{"compound": "LaMg₁₄V₇Fe₈O₄₅", "space_group": "R3, No. 146", "system": "calculated at 300 K", "method": "ML-r2SCAN+U", "lattice thermal conductivity without isotope scattering [W/(m·K)]": 4}
{"compound": "K₂Rb₄Si₁₂O₂₇", "space_group": "C2/m, No. 12", "method": "ML-r²SCAN", "isotropic average of the lattice thermal conductivity tensor at 300 K without isotopic disorder (phonon Boltzmann equation, r2SCAN meta-GGA) [W/(m·K)]": 1.2}